Rough figures, taken from calculations and perturbed at random

Calculations on the nearest-neighbour configuration of substitutional Mg on the Al site and substitutional La on the Al site in α-Al2O3 with approximate HSE06 (remark: the host may rearrange around La_Al–Mg_Al(+1)) yield an energy lowering upon pairing, La_Al(+1) + Mg_Al(0) → La_Al–Mg_Al(+1) of 1.08 eV.
With approximate r2SCAN, we obtain for As interstitial carrying total charge -1 in HfZrO4 in Pc (ordered ferroelectric) a migration barrier (along [0 0 1]) of 0.4 eV.
With approximate HSE06, we obtain for the P_Si-C_i pair in silicon a binding energy (positive if they attract) (Fermi level at the conduction band's bottom) of 1.46 eV.
With approximate HSE06, we obtain for substitutional boron on the silicon sublattice next to nitrogen on the carbon site in 4H-SiC in P63mc a binding energy at E_F = the valence band's top of 0.57 eV.
With approximate HSE06, we obtain for a nearest-neighbor pair of Sn on the Ga site and an Al atom occupying a Ga site in wurtzite GaN in P63mc a Fermi-level-dependent binding energy at the conduction band's bottom of -0.38 eV.
Calculations on mobile interstitial Fe, q = +3 in HfO2 (monoclinic, unpaired electrons: 3) with approximate r2SCAN (remark: If the spin changes on the way, to 5 unpaired electrons, the barrier in r2SCAN could be as low as 3.09 eV; If the spin changes on the way, to 5 unpaired electrons, the barrier in HSE06 could be as low as 2.86 eV) yield a migration enthalpy (in all three dimensions) of 3.58 eV.
With approximate HSE06, we obtain for the As_Si-H_i pair in α-quartz SiO2 (remark: As_Si–H_i(+2) is lower with its parts further apart) a ε(+2/0) − E_V of 1.65 eV.
Calculations on a single Ge atom replacing Si paired with C occupying one Si site at nearest-neighbour distance in β-Si3N4 with approximate HSE06 yield a -1/-2 thermodynamic level (from VBM) of 4.55 eV.